Formula  Space group  System  Theory  Remark  Result
β-Al1.25In0.25Ga0.5O3/β-AlInxGa1−xO3 (x = 0.25) interface on β-Ga2O3(−201)  -  -  an ML model of a dielectric-dependent hybrid with spin–orbit coupling  this method failed a lab check  valence band offset E_v(first layer) − E_v(second layer) -0.07 eV
Ba2MoO5  I4/m, #87  (121) surface plane  ML-DFT (r2SCAN)  -  ionization potential 5.52 eV
Cl6GdO24Tl17  P2/m, #10  -  ML-HSE06, on the structure from r2SCAN  -  electronic contribution to the dielectric constant 4.90
A-type Dy2O3  -  -  ML-DFT (r2SCAN)  -  shear elastic modulus 55 GPa
single-layer MoSSe (Se side down) supported on AuAl2 (111)  -  -  ML-r2SCAN+rVV10 with HSE06 band edges  this method failed a lab check  n-SBH 0.73 eV
glassy Fe36La41B17Ta6  -  -  ML-DFT (r2SCAN)  a learned potential made the glass  volumetric mass density 6.88 g/cm^3
Al6MoV  P3121, #152  -  ML-DFT (r2SCAN)  -  ω_p 2.24 eV
CdZn2Be2S5  P21  (30-1) surface, from the bulk band edges  ML-r2SCAN+rVV10  -  ionization potential 6.41 eV